Machine-learning estimates, not calculations

Formula & Theory & Remark & Result \\
\hline
C2/m MgMoO4(110) on I-42m Cu2ZnGeSe4(101) & surrogate r²SCAN+rVV10 & - & interface separation energy 0.27 J m-2 \\
cubic HfW$_{2}$(110)/cubic beryllium selenide (110) interface & surrogate r²SCAN+rVV10 & this method failed a lab check: work of separation & interface separation energy 2.13 J m-2 \\
Zr(0001) on TiN(001) (rock salt structure) & surrogate r²SCAN+rVV10 & this method has passed no lab check, and failed one on pairs that react & work of interfacial separation per unit area 3.25 J m-2 \\
tetragonal titanium hydride (101)/rhombohedral CuRhO$_{2}$(10-14) interface & surrogate r²SCAN+rVV10 & this method failed a lab check: work of separation & interface separation energy 2.94 J m-2 \\
C2/m Nb6C5(021) on Pnma MoO3(100) & surrogate r²SCAN+rVV10 & this method failed a lab check: work of separation & interface separation energy 1.91 J m-2 \\
P21/m Pt6Si5(001) on P-3m1 CaO2H2(0001) & surrogate r²SCAN+rVV10 & this method failed a lab check: work of separation & interface separation energy 0.51 J m-2 \\
indium monoselenide (0001) [P-6m2]/cubic cadmium sulfide (111)A interface & surrogate r²SCAN+rVV10 & - & interface separation energy 0.34 J m-2 \\
cubic indium phosphide (110)/rhombohedral zinc metatitanate (10-14) interface & surrogate r²SCAN+rVV10 & - & interface separation energy 0.81 J m-2 \\
rhombohedral calcium cyanamide (01-12)/rhombohedral CuRhO$_{2}$(10-14) interface & surrogate r²SCAN+rVV10 & - & interface separation energy 0.67 J m-2 \\
tetragonal Ti$_{5}$Si$_{4}$(001)/B2 TiTc(100) interface & surrogate r²SCAN+rVV10 & - & interface separation energy 5.67 J m-2 \\
Fm-3m Ag(110) on Immm V3B4(001) & surrogate r²SCAN+rVV10 & - & interface separation energy 3.03 J m-2 \\
pyrochlore bismuth iridate (100)/cubic rubidium iodide (100) interface & surrogate r²SCAN+rVV10 & this method failed a lab check: work of separation & interface separation energy 0.44 J m-2 \\
beryllium(0001) bonded to graphite-structured carbon(0001) & surrogate r²SCAN+rVV10 & this method failed its lab check & work of interfacial separation per unit area 0.34 J m-2 \\
WC-type molybdenum phosphide (0001)/cubic LaRh$_{2}$(110) interface & surrogate r²SCAN+rVV10 & - & interface separation energy 4.02 J m-2 \\
hexagonal niobium diboride (11-20)/face-centered cubic silver(110) interface & surrogate r²SCAN+rVV10 & - & interface separation energy 2.37 J m-2 \\
NbTe2(10-1)/Ag2BaSnSe4(001) interface & surrogate r²SCAN+rVV10 & this method failed a lab check: work of separation & interface separation energy 0.25 J m-2 \\